Rough figures, taken from calculations and perturbed at random.

Using approximate r²SCAN, we find that the segregation energy (from the interior of GaN) for Bi incorporated on the N sublattice at the Al0.25Ga0.75N-on-GaN(0001) interface (0.95×10¹⁴ cm⁻²) is -0.10 eV.
Turning to germanium at the zirconium position neighboring carbon at the oxygen position (Ge(Zr)–C(O)) in monoclinic zirconia (P2_1/c), the approximate r²SCAN lowest energy found relative to the nearest pair (charge -2, 4.63 Å apart) amounts to 1.5 eV.
Approximate HSE predicts the metastable transition level below conduction band (0/-1) for fluorine at the oxygen position neighboring fluorine at the oxygen position (F(O)–F(O)) in alpha-beryllium oxide to be about 1.33 eV.
Applied to hydrogen hopping between interstitial positions in HZO (Pc, ordered ferroelectric, q = +1), approximate r²SCAN gives the migration barrier (within the (0 1 0) plane) as 1.19 eV.
The approximate r²SCAN result for the top of the highest hop in which the guest moves of diffusion of the S(As)-Vac(As) complex in gallium arsenide (F-43m, zinc-blende, q = +2) (remark: The guest and the vacancy have formal charges of one sign, so they may repel, and be kept together only by the definition) is about 2.05 eV.
The hole barrier obtained with approximate r2SCAN with HSE06 band edges for amorphous Al2O3 with an Ag3Sb metal gate (remark: a learned potential made the glass; doubtful) is 4.15 eV.
Approximate HSE | niobium at the titanium position neighboring magnesium at the titanium position (Nb(Ti)–Mg(Ti)) in anatase titanium dioxide (I4_1/amd) | metastable transition level below conduction band (0/-1) | about 3.08 eV
Turning to a PrCd(100)/CuPN2(101) stack (remark: this method failed a lab check: a barrier's change between two metals on one substrate; 4f levels left out), the approximate r2SCAN+rVV10 with HSE06 band edges electron barrier amounts to 1.4 eV.
Within approximate HSE, the transition level below conduction band (+2/+1) for C on Si's site next to S on O's site in α-quartz SiO2 (P3221) (remark: C_Si–S_O can rearrange into a lower defect; the host may rearrange around C_Si–S_O(+2)) comes to about 6.50 eV.
For a system consisting of substitutional tin neighboring substitutional boron (Sn(Ge)–B(Ge)) in diamond-cubic germanium, the approximate r²SCAN lowest energy found relative to the nearest pair (charge -1, 4.71 Å apart) is 0.2 eV.
Approximate HSE segregation energy (from the interior of In0.5Ga0.5As) for nitrogen sitting on arsenic or phosphorus sites where the In0.5Ga0.5As layer meets the underlying InP(001) (1.43×10¹⁴ cm⁻²): about -0.1 eV.
The hole barrier for amorphous Al2O3 with a Pt3Mg metal gate (remark: a learned potential made the glass; doubtful), according to approximate r2SCAN with HSE06 band edges, is 3.62 eV.
With approximate HSE, the binding energy (positive if they attract) (between neutral defects) for Zn on Si's site next to interstitial Li in diamond cubic Si (Fd-3m) is 1.58 eV.
Next is C on N's site next to Ga on Al's site in wurtzite AlN (P63mc) (remark: C_N–Ga_Al(+5) may not be converged), where approximate HSE puts the transition level below conduction band (+5/+1) at 5.2 eV.
